{"compound": "BiF3(010)/Sb2Te3(0001) heterostructure", "method": "ML-r2SCAN+rVV10 with HSE06 band edges", "valence offset (film less substrate) [eV]": -4.39}
{"compound": "In0.1875Al0.0625Ga0.75Sb–MgSe1−xTex (x = 0.375) heterointerface grown on InP(001)", "method": "ML-HSE06 with spin–orbit coupling", "remark": "this method failed a lab check", "hole barrier from the first layer into the second [eV]": 1.90}
{"compound": "B19Cs3La2Ni", "space_group": "No. 187", "method": "ML-r²SCAN", "predicted band gap [eV]": 0.00}
{"compound": "(1 0 1) CaMo7 surface", "space_group": "No. 123", "method": "ML-r²SCAN", "work function [eV]": 3.42}
{"compound": "PbZrS3", "space_group": "Pnma", "method": "ML-r2SCAN+rVV10", "bulk modulus [GPa]": 40.2}
{"compound": "BaTi5O11", "space_group": "P21/c", "system": "F on O's site, in the growth that favours it most", "method": "ML-r2SCAN with HSE06 band edges", "remark": "further charges may be stable", "formation energy with Fermi level in mid gap [eV]": -1.23}
{"compound": "KLaMo2O8", "space_group": "No. 2", "method": "ML-r²SCAN", "mean electron mass [electron masses]": 8.0}
{"compound": "C13H14F3NO3", "space_group": "No. 4", "method": "ML-r2SCAN+rVV10", "energy of formation [eV per atom]": -0.42}